Estimated by a model fitted to DFT

Pnma HfSi(210) on I4/mmm NbGa3(112) / ML-r²SCAN+rVV10 / work of separation (WoS) 2.81 J/m^2
In(101) in contact with Zr-ended ZrB2(0001) / ML-r²SCAN+rVV10 (remark: this method has passed no lab check, and failed one on pairs that react) / interfacial cleavage energy 3.03 J/m^2
K2S3(100) (Cmc21) grown on C(110) (Fd-3m) / ML-r²SCAN+rVV10 / work of separation (WoS) 1.25 J/m^2
BaAg2(011) (Imma) grown on ScPd3(111) (Pm-3m) / ML-r²SCAN+rVV10 / work of separation (WoS) 1.99 J/m^2
Ti2C(111) (Fd-3m) grown on AlTi4N3(0001) (P63/mmc) / ML-r²SCAN+rVV10 / work of separation (WoS) 5.82 J/m^2
MoSi2(001) (I4/mmm) grown on AlInP2(100) (P-4m2) [zincblende (110)] / ML-r²SCAN+rVV10 (remark: this method failed a lab check: work of separation) / work of separation (WoS) 1.7 J/m^2
Cmcm TlI(010) on Pnma GeSe(100) / ML-r²SCAN+rVV10 / work of separation (WoS) 0.39 J/m^2
IrGe4(0001) (P3121) grown on HfO2(111) (Fm-3m) / ML-r²SCAN+rVV10 (remark: this method failed a lab check: work of separation) / work of separation (WoS) 0.93 J/m^2
SrZnF4(001) (I41/a) grown on NaYS2(10-14) (R-3m) / ML-r²SCAN+rVV10 / work of separation (WoS) 1.05 J/m^2
Co(110) (Fm-3m) grown on Mo3B2(110) (P4/mbm) / ML-r²SCAN+rVV10 / work of separation (WoS) 5.49 J/m^2
I4/m Hf5Te4(100) on Fm-3m Rb2S(110) / ML-r²SCAN+rVV10 (remark: this method failed a lab check: work of separation) / work of separation (WoS) 0.61 J/m^2
NdSe2(100) (P21/c) grown on HfO2(111) (Fm-3m) / ML-r²SCAN+rVV10 / work of separation (WoS) 0.71 J/m^2
Cu(100) (Fm-3m) grown on MnF2(100) (P42/mnm) / ML-r²SCAN+rVV10 (remark: this method failed a lab check: work of separation) / work of separation (WoS) 0.6 J/m^2
SrCaGe(001) (Pnma) grown on Ag2BaGeS4(110) (I-42m) / ML-r²SCAN+rVV10 / work of separation (WoS) 1.48 J/m^2
Pa-3 CuS2(110) on Pm-3n V3Si(110) / ML-r²SCAN+rVV10 / work of separation (WoS) 5.06 J/m^2
ScAl3(110) (Pm-3m) grown on RbPrSe2(10-11) (R-3m) / ML-r²SCAN+rVV10 (remark: this method failed a lab check: work of separation) / work of separation (WoS) 0.68 J/m^2
I4/mmm SrGa4(112) on F-43m GaSb(110) / ML-r²SCAN+rVV10 (remark: this method failed a lab check: work of separation) / work of separation (WoS) 1.02 J/m^2
Ag(001) in contact with rutile-structured GeO2(101) / ML-r²SCAN+rVV10 (remark: this method failed a lab check: a work of adhesion's change between two substrates) / interfacial cleavage energy 1.22 J/m^2
P6/mmm YSi2(10-10) on R-3m AgInO2(01-12) / ML-r²SCAN+rVV10 (remark: this method failed a lab check: work of separation) / work of separation (WoS) 1.61 J/m^2
ZrN(100) (Fm-3m) grown on MgPSe3(0001) (R-3) / ML-r²SCAN+rVV10 (remark: this method failed a lab check: work of separation) / work of separation (WoS) 1.14 J/m^2
TiAl(001) (P4/mmm) grown on IrP3(110) (Im-3) / ML-r²SCAN+rVV10 (remark: this method failed a lab check: work of separation) / work of separation (WoS) 4.09 J/m^2
P63/mmc Lu(10-10) on Fm-3m PbSe(111) / ML-r²SCAN+rVV10 (remark: this method failed a lab check: work of separation) / work of separation (WoS) 2.54 J/m^2
Im-3m Cs(100) on Pm-3m RuAl(100) / ML-r²SCAN+rVV10 / work of separation (WoS) 1.39 J/m^2
Pnma BaCO3(001) on P-3m1 CaO2H2(0001) / ML-r²SCAN+rVV10 / work of separation (WoS) 0.6 J/m^2
Co(111) (Fm-3m) grown on ScNbO4(010) (P2/c) / ML-r²SCAN+rVV10 (remark: this method failed a lab check: work of separation) / work of separation (WoS) 1.11 J/m^2
R-3 CrI3(0001) on Fd-3m Ge(111) / ML-r²SCAN+rVV10 / work of separation (WoS) 0.41 J/m^2
Ta2GaC(0001) (P63/mmc) grown on YB2(10-11) (P6/mmm) / ML-r²SCAN+rVV10 / work of separation (WoS) 3.47 J/m^2
HfZrO4(110) (P-1) [baddeleyite (110)] grown on BaAl2Te4(100) (P4/nbm) / ML-r²SCAN+rVV10 / work of separation (WoS) 0.36 J/m^2
TaO2(110) (P42/mnm) grown on C(110) (Fd-3m) / ML-r²SCAN+rVV10 (remark: this method failed a lab check: work of separation) / work of separation (WoS) 2.27 J/m^2
Fm-3m Yb(111) on R-3m CuAlO2(11-20) / ML-r²SCAN+rVV10 (remark: this method failed a lab check: work of separation) / work of separation (WoS) 1.46 J/m^2
Fm-3m Pd(100) on Pbcn FeAl3Si2(001) / ML-r²SCAN+rVV10 / work of separation (WoS) 4.9 J/m^2
R-3m Ti5Al2C3(0001) on I4/mcm Hf2Ge(211) / ML-r²SCAN+rVV10 / work of separation (WoS) 3.85 J/m^2